ML estimates for materials that may not exist (not first-principles results):

ML-DFT-HSE06 run on calcium indate (space group Fd-3m), (110) surface, from the bulk band edges finished: ionization potential (IP) = 6.55 eV
ML-r²SCAN with HSE06 band edges run on ordered In0.5Al0.5P (space group R3m), P-on-Al antisite (P_Al) (remark: further charges may be stable) finished: trap level E_t − E_v (+/0) = 1.09 eV
ML-r²SCAN with HSE06 band edges run on octalithium plumbate (space group R-3), O-site F (F_O) (remark: further charges may be stable) finished: trap level E_t − E_v (+/0) = 3.28 eV
ML-DFT-r2SCAN run on Ru3Ti in contact with amorphous HfSiO4 (remark: a learned potential made the glass) finished: unrelaxed work of separation = 1.69 J m⁻²
ML-r²SCAN+rVV10 run on MgZn2As2 (space group P-3m1) finished: average lattice thermal conductivity κ_L at 300 K without isotope scattering (Boltzmann transport equation, r2SCAN) = 2.60 W/m·K
ML-DFT-r2SCAN run on Sr2CaTi3N6 (space group Fmm2) finished: conduction-band effective mass = 0.62 mₑ
ML-r²SCAN+rVV10 with HSE06 band edges run on rhombohedral RbDyO2 (10-11)/tetragonal ZnSiAs2 (100) heterostructure (remark: 4f levels left out) finished: valence band offset of RbDyO2 with respect to ZnSiAs2 = -2.43 eV
ML-DFT-r2SCAN run on LiMgCdGaO4 (space group P2/m) finished: E_form = -2.09 eV/atom
ML-HSE06+SOC run on AlP0.5As0.5/ZnSe0.625S0.375 interface on a (110) GaP substrate (remark: this method failed a lab check) finished: conduction band offset of ZnS0.375Se0.625 with respect to AlAs0.5P0.5 = 0.38 eV
ML-r²SCAN+rVV10 run on Td-WTe2 (001) on TiO2 (112) (I41/amd) (remark: this method failed a lab check) finished: work of separation per unit area = 0.29 J m⁻²
ML-DFT-r2SCAN run on Ba4SrNb3O12 (space group Im-3m) finished: B_0 = 140 GPa
ML-DFT-r2SCAN run on Ti3Ni in contact with amorphous Al2O3, interfacial oxygen 4.5 nm⁻² (remark: a learned potential made the glass; this method failed a lab check) finished: effective work function of the metal on the dielectric = 3.76 eV
ML-DFT-HSE06 run on potassium antimonide (space group Fm-3m), K-site Ba (Ba_K) (remark: further charges may be stable) finished: trap level E_t − E_v (+/0) = 1.49 eV
ML-r²SCAN+rVV10 run on orthorhombic Co2Si (001) on hexagonal MoS2 (0001) (remark: this method failed a lab check) finished: work of separation per unit area = 1.03 J m⁻²
ML-r²SCAN, without spin-orbit coupling, over all directions run on Al2ZrO5 (space group Pnnm) finished: conduction-band effective mass = 1.34 mₑ
ML-r²SCAN+rVV10 with HSE06 band edges run on tetragonal SnO (001)/rhombohedral SrCN2 (11-20) heterostructure finished: valence band offset of SnO with respect to SrCN2 = 0.94 eV
ML-DFT-r2SCAN run on amorphous S54As46 oxide (remark: a learned potential made the glass) finished: ε(0) = 7.48
ML-DFT-r2SCAN run on Mn4CrSi2S9 (space group P21/m) finished: B_0 = 46.4 GPa
ML-DFT-r2SCAN run on ZnAlSiS4 (space group I-4), at 300 K finished: κ_L (isotopically pure) = 8.2 W/m·K
ML-r²SCAN+rVV10 run on C16H20O2P2 (space group P21/c) finished: estimated energy gap = 3.70 eV
ML-r²SCAN+rVV10 run on orthorhombic Nb3B4 (001) on rhombohedral ScBO3 (10-11) (remark: this method failed a lab check) finished: work of separation per unit area = 1.59 J m⁻²
ML-r²SCAN+rVV10 with HSE06 band edges run on α-cristobalite-type SiO2 (001)–K (110) interface finished: n-SBH = 2.20 eV
ML-r²SCAN+rVV10 run on two-layer GaOCl slab (remark: this method failed a lab check) finished: separation energy per unit area = 0.213 J m⁻²
ML-DFT-PBEsol run on Ca2CuGeSn2 (space group Pmm2) finished: intrinsic resistivity at 300 K = 34.0 μΩ-cm